Machine-learning estimates, not calculations

Compound  Method  Remark  Work of separation [J/m²]
Zr3Te(110)/gadolinium scandate (100) junction  ML-estimated r2SCAN+rVV10  this method failed a lab check: work of separation  2.32
P4/mmm MnPd(001) on Fm-3m Pt(100)  ML-estimated r2SCAN+rVV10  -  5.82
trigonal silica(01-11)/rubidium calcium fluoride (100) junction  ML-estimated r2SCAN+rVV10  -  1.68
cadmium(10-10)/tungsten carbide (10-11) junction  ML-estimated r2SCAN+rVV10  -  2.42
chromium(100)/YPt2(111) junction  ML-estimated r2SCAN+rVV10  -  3.5
Si-terminated lanthanum oxyorthosilicate (010) (X1 oxyorthosilicate type) covered by CuPd(110)  ML-estimated r2SCAN+rVV10  this method failed a lab check: a work of adhesion's change between two substrates  0.97
magnesium iodide (0001)/Sr4P2O(101) junction  ML-estimated r2SCAN+rVV10  -  0.33
tetrapalladium sulfide (100)/platinum(100) junction  ML-estimated r2SCAN+rVV10  -  3.7
Fd-3m HfMo2(111) on P-3m1 HfS2(0001)  ML-estimated r2SCAN+rVV10  this method failed a lab check: work of separation  1.99
indium vanadate (010)/tetragonal germanium dioxide (100) junction  ML-estimated r2SCAN+rVV10  -  0.77
potassium tantalate (110)/SrCuAs(10-10) junction  ML-estimated r2SCAN+rVV10  -  0.72
cesium oxide (0001)/CaMg2Bi2(0001) junction  ML-estimated r2SCAN+rVV10  -  0.24